Machine-learning estimates, not calculations

compound, system, method, remark, result
monoclinic HfO2, Y on Hf's site next to interstitial Li, estimated HSE06, shallow levels aren't counted, position of the -1/-2 level above the VBM 5.6 eV
4H-SiC, Fe_C-Y_C complex, ML-predicted HSE06, shallow levels aren't counted, ε(-1/-2) above the valence band maximum 2.65 eV